Surrogate-model predictions

1. HfSiS(001) [P4/nmm] on top of ScN(100) [Fm-3m]: ML-predicted r2SCAN+rVV10 (remark: this method failed a lab check: work of separation) work of separation 0.58 J/m²
2. TaIr3(100) [Pm-3m] on top of AlB2(10-12) [P6/mmm]: ML-predicted r2SCAN+rVV10 work of separation 5.13 J/m²
3. Na(110) [Im-3m] on top of ZrO2(110) [Fm-3m]: ML-predicted r2SCAN+rVV10 (remark: this method failed a lab check: work of separation) work of separation 0.72 J/m²
4. R-3 BaSnF6(01-12) on P2/c ScTaO4(110): ML-predicted r2SCAN+rVV10 work of separation 1.07 J/m²
5. Zr2InN(0001) [P6_3/mmc] on top of Ge4As2Te7(0001) [R-3m]: ML-predicted r2SCAN+rVV10 (remark: this method failed a lab check: work of separation) work of separation 2.13 J/m²
6. Hf(0001) [P6_3/mmc] on top of NiTe2(0001) [P-3m1]: ML-predicted r2SCAN+rVV10 work of separation 2.49 J/m²
7. R-3m PtTe(0001) on I4/mmm Pr2O2Te(101): ML-predicted r2SCAN+rVV10 (remark: this method failed a lab check: work of separation) work of separation 0.59 J/m²
8. Nd(0001) [P6_3/mmc] on top of CoSn2(100) [I4/mcm]: ML-predicted r2SCAN+rVV10 work of separation 2.47 J/m²
9. ScSb(100) [Fm-3m] on top of HgCdTe2(001) [P-4m2] [zincblende (100)]: ML-predicted r2SCAN+rVV10 (remark: this method failed a lab check: work of separation) work of separation 0.4 J/m²
10. Ru(0001) [P6_3/mmc] on top of IrF3(01-12) [R-3c]: ML-predicted r2SCAN+rVV10 (remark: this method failed a lab check: work of separation) work of separation 1.83 J/m²
11. HfW2(110) [Fd-3m] on top of GaO2H(100) [Pnma]: ML-predicted r2SCAN+rVV10 (remark: this method failed a lab check: work of separation) work of separation 2.47 J/m²
12. Fe(111) [Im-3m] on top of Ti2Se(100) [Pnnm]: ML-predicted r2SCAN+rVV10 work of separation 3.82 J/m²
13. Ag(111) [Fm-3m] on top of Cu3Au(100) [Pm-3m]: ML-predicted r2SCAN+rVV10 work of separation 2.78 J/m²
14. Im-3m Fe(110) on Fd-3m Fe3O4(100): ML-predicted r2SCAN+rVV10 work of separation 2.66 J/m²
15. ScSi(010) [Cmcm] on top of Cs2PtCl6(111) [Fm-3m]: ML-predicted r2SCAN+rVV10 (remark: this method failed a lab check: work of separation) work of separation 1.28 J/m²
16. K(110) on Nb2C(01−12) (anti-CdI2 structure): ML-predicted r2SCAN+rVV10 (remark: this method has passed no lab check, and failed one on pairs that react) work of separation 0.83 J/m²